## Co(0001) on V2C(111) (ζ-Fe2N structure)
ML-r²SCAN+rVV10 results
remark: this method failed a lab check
work of separation (WoS): 3.85 J/m²

## crystalline Os3Nb on amorphous HfO2
ML-r²SCAN results
remark: a learned potential made the glass; this method failed a lab check
Φm,eff: 4.40 eV

## magnesium gallium selenide (MgGa2Se4) (Pbam), (011)-oriented surface
ML-r²SCAN+rVV10 results
ionization potential: 6.07 eV

## Al1 C1 Ge1 N1 (R3), carriers: holes
ML-HSE06 with spin-orbit coupling where it matters, averaged at 300 K results
avg. mh* at the HSE06 level: 0.96 m_e

## C22H17N (Ima2)
ML-DD-RSH-CAM with spin-orbit coupling results
predicted energy band gap: 5.01 eV

## C14H17NO3S (P21), absolute temperature 300 K
ML-r²SCAN+rVV10 results
phonon thermal conductivity of the isotopically pure crystal: 1.38 W/(m·K)

## Al0.3125Ga0.6875Sb/Al0.1875In0.8125P heterostructure, coherently strained to (110)-oriented AlSb
ML-HSE06 + SOC results
remark: this method failed a lab check
CBM of Al0.1875In0.8125P relative to Al0.3125Ga0.6875Sb: -0.75 eV

## PtBi2 contact to H-terminated diamond(111)
ML-r²SCAN with HSE06 band edges results
remark: this method failed a lab check
Schottky barrier Φn: 4.77 eV